Approximate values from a learned model for materials that may not exist (not simulated directly)

ML-r2SCAN+rVV10 gives TiSi(210) with an Al(111) overlayer (remark: this method failed a lab check) a work of separation of 2.18 J/m^2. ML-r2SCAN+rVV10 predicts that LiGaO2(100) with a Pd(111) overlayer (remark: this method failed a lab check) has a work of separation of 1.81 J/m^2. ML-r2SCAN+rVV10 predicts that Sr-terminated SrMoO3(001) with a CuPd(110) overlayer (remark: this method failed a lab check) has a work of separation of 1.52 J/m^2. ML-r2SCAN+rVV10 predicts that β-silicon nitride-type Si3N4(10−10) with a CuZn(110) overlayer (remark: this method failed a lab check) has a work of separation of 1.91 J/m^2. ML-r2SCAN+rVV10 gives CeO2(111) with a Nb(110) overlayer (remark: this method failed a lab check) a work of separation of 2.73 J/m^2. ML-r2SCAN+rVV10 gives LiTaO3(10−10) with a Zn(0001) overlayer (remark: this method failed a lab check) a work of separation of 0.47 J/m^2. ML-r2SCAN+rVV10 gives Os(0001) on B-ended ScB2(11−21) (aluminium diboride structure) (remark: this method failed a lab check) a work of separation of 5.00 J/m^2. ML-r2SCAN+rVV10 gives Ta2C(01−12) with a CuAu(101) overlayer (remark: this method failed a lab check) a work of separation of 3.38 J/m^2. ML-r2SCAN+rVV10 predicts that IrSi(011) with a Sn(100) overlayer (remark: this method failed a lab check) has a work of separation of 1.77 J/m^2. ML-r2SCAN+rVV10 gives WB(112) with a Bi(0001) overlayer (remark: this method failed a lab check) a work of separation of 1.05 J/m^2. ML-r2SCAN+rVV10 predicts that TaN-terminated Ta2N(11−21) with a Pb(001) overlayer (remark: this method failed a lab check) has a work of separation of 1.84 J/m^2. ML-r2SCAN+rVV10 predicts that CeO2(110) with a Co(0001) overlayer (remark: this method failed a lab check) has a work of separation of 1.74 J/m^2. ML-r2SCAN+rVV10 gives Pt-terminated PtCoO2(0001) with a Mg(0001) overlayer (remark: this method failed a lab check) a work of separation of 5.05 J/m^2. ML-r2SCAN+rVV10 gives IrO2(110) with a Rh(111) overlayer (remark: this method failed a lab check) a work of separation of 2.58 J/m^2. ML-r2SCAN+rVV10 predicts that WSi2(101) with a Co(0001) overlayer (remark: this method failed a lab check) has a work of separation of 4.05 J/m^2. ML-r2SCAN+rVV10 predicts that Ti-terminated Ti2AlC(0001) with an Os(0001) overlayer (remark: this method failed a lab check) has a work of separation of 6.13 J/m^2. ML-r2SCAN+rVV10 gives NaCl(110) with an Ag(001) overlayer (remark: this method failed a lab check) a work of separation of 0.46 J/m^2. ML-r2SCAN+rVV10 gives CuZn(110) on Ta-ended Ta2N(0001) (ε-Fe2N structure) (remark: this method failed a lab check) a work of separation of 4.29 J/m^2. ML-r2SCAN+rVV10 gives VC(110) with a Tl(0001) overlayer (remark: this method failed a lab check) a work of separation of 1.84 J/m^2. ML-r2SCAN+rVV10 gives NbO(110) with an Ag(001) overlayer (remark: this method failed a lab check) a work of separation of 2.07 J/m^2. ML-r2SCAN+rVV10 gives Ti-terminated Ti2AlN(0001) with a Ti(0001) overlayer (remark: this method failed a lab check) a work of separation of 4.67 J/m^2. ML-r2SCAN+rVV10 gives RuB2(110) with a RuAl(110) overlayer (remark: this method failed a lab check) a work of separation of 4.33 J/m^2. ML-r2SCAN+rVV10 predicts that MoN(10−10) with a CoAl(110) overlayer (remark: this method failed a lab check) has a work of separation of 2.87 J/m^2. ML-r2SCAN+rVV10 predicts that polar orthorhombic hafnia-type HfO2(100) with a Pd(001) overlayer (remark: this method failed a lab check) has a work of separation of 1.39 J/m^2. ML-r2SCAN+rVV10 predicts that W-terminated W2B(001) with a Hf(0001) overlayer (remark: this method failed a lab check) has a work of separation of 5.00 J/m^2. ML-r2SCAN+rVV10 predicts that Hf-terminated SrHfO3(010) with a Cu(001) overlayer (remark: this method failed a lab check) has a work of separation of 1.29 J/m^2. ML-r2SCAN+rVV10 predicts that AlF3(11−20) with a Ga(010) overlayer (remark: this method failed a lab check) has a work of separation of 0.25 J/m^2. ML-r2SCAN+rVV10 predicts that AlF3(01−12) with a Mg(0001) overlayer (remark: this method failed a lab check) has a work of separation of 0.57 J/m^2. ML-r2SCAN+rVV10 gives SnO2(110) with a CuPd(110) overlayer (remark: this method failed a lab check) a work of separation of 1.63 J/m^2. ML-r2SCAN+rVV10 gives baddeleyite-type ZrO2(111) with a Cd(0001) overlayer (remark: this method failed a lab check) a work of separation of 0.52 J/m^2. ML-r2SCAN+rVV10 gives Li(110) on La2SiO5(100) (X1 oxyorthosilicate structure) (remark: this method failed a lab check) a work of separation of 1.06 J/m^2. ML-r2SCAN+rVV10 predicts that NaCl(001) with an Ag(001) overlayer (remark: this method failed a lab check) has a work of separation of 0.38 J/m^2.